Estimates, from a fitted model

# ML-estimated Debye temperature [K]; ML-estimated polycrystalline shear modulus [GPa]; ML-estimated energy of formation [eV per atom]; ML-estimated bulk modulus [gigapascals]; ML-estimated volume per atom [Å³]
F-43m Cd0.85Zn0.15Te: 170 15.1 -0.51 42.3 32.6
Fe0.15Mn2.51Rh5B2: 360 86 -0.42 216 12.20
Tb4TiIr4W2O22: 360 59 -2.36 162 12.16
ZnSbS: 250 25.5 -0.46 44.3 23.4
Eu2NiSe4: 210 25.5 -1.44 61 23.1
CaSnP: 280 27.5 -0.85 47.5 25.6
NaTePt: 170 15.1 -0.59 47.4 23.7
LiSb: 220 14.7 -0.44 28.8 22.5